Learned estimates of DFT results for materials that may not exist (not first-principles results):

With ML-DFT-PBEsol, we obtain for Ga3 Sc2 Zr1 (#65) a B_0 of 94 GPa.
Calculations on Y6GeTe3Se2 (R-3m) with ML-r2SCAN+rVV10 yield a B_0 of 71 GPa.
Calculations on Fe1 O32 Se7 Te8 (#1) with ML-DFT-r2SCAN yield a B_0 of 26.9 GPa.
Calculations on Ca4GdBiBr4 (P21/m) with ML-r2SCAN+rVV10 yield a B_0 of 26.2 GPa.
Calculations on Ag3 Ba2 Ga4 Ir1 (#115) with ML-DFT-r2SCAN yield a B_0 of 61 GPa.
With ML-r2SCAN+U, we obtain for Al1 As1 Bi2 Fe2 O10 (#8) a B_0 of 119 GPa.
With ML-DFT-r2SCAN, we obtain for Cd1 O3 Sn1 (#182) a B_0 of 155 GPa.
Calculations on Bi2 Ca1 Cs2 Eu1 (#115) with ML-r2SCAN+rVV10 yield a B_0 of 17.8 GPa.